Approximate values from a learned model (not first-principles results).

ML-r2SCAN gives In₇VI₁₂ (indium vanadium iodide) (R3̄) a predicted Eg (direct) of 0.67 eV.

ML-r2SCAN+rVV10 gives BaTiB₆Pb₆O₁₈ (P3̄c1) a predicted Eg (direct) of 2.95 eV.

ML-r2SCAN+rVV10 gives CdZnGeSe4 (I-4) a predicted Eg (direct) of 1.64 eV.

ML-r2SCAN+rVV10 gives Na₂CaCeBr₈ (sodium calcium cerium bromide) (P2/m) a predicted Eg (direct) of 1.08 eV.